Output of a DFT surrogate for real and hypothetical materials:

compound; symmetry; system; theory; remark; formation energy with Fermi level at valence band top (charge -1) [eV]
ordered In0.2Al0.8Sb; Imm2; C dopant on a Sb site, optimal growth conditions for forming the defect; ML-r2SCAN+rVV10 with HSE06 band edges; further charges may be stable; 2.32
InPS4; I-4; Sn dopant on an In site, optimal growth conditions for forming the defect; ML-r2SCAN with HSE06 band edges; further charges may be stable; 3.06